Surrogate-model predictions

## film of fluorite-type PtIn2(110) on orthorhombic barium zinc fluoride (110)
ML-estimated r²SCAN+rVV10 results
remark: this method failed a lab check: work of separation
work of separation W_sep: 0.68 J m-2

## film of NaCl-type terbium arsenide (100) on tetragonal barium tritelluride (001)
ML-estimated r²SCAN+rVV10 results
remark: this method failed a lab check: work of separation
work of separation W_sep: 0.55 J m-2

## cobalt(0001)/WSi-ended pentatungsten trisilicide (110)
ML-estimated r²SCAN+rVV10 results
remark: this method has passed no lab check, and failed one on pairs that react
work of separation W_sep: 4.64 J m-2

## film of cubic LiZn(100) on cubic strontium titanate (100)
ML-estimated r²SCAN+rVV10 results
remark: this method failed a lab check: work of separation
work of separation W_sep: 1.56 J m-2

## film of tetragonal AgLaOS(001) on orthorhombic zinc monoantimonide (010)
ML-estimated r²SCAN+rVV10 results
work of separation W_sep: 1.02 J m-2

## R-3 Mo3Te4(01-12) on Pm-3m Ti3AlN(110)
ML-estimated r²SCAN+rVV10 results
work of separation W_sep: 2.44 J m-2

## tantalum(110)/rhenium diboride (10−10)
ML-estimated r²SCAN+rVV10 results
remark: this method has passed no lab check, and failed one on pairs that react
work of separation W_sep: 5.98 J m-2

## film of hexagonal praseodymium(0001) on cubic strontium chloride (111)
ML-estimated r²SCAN+rVV10 results
remark: this method failed a lab check: work of separation
work of separation W_sep: 0.45 J m-2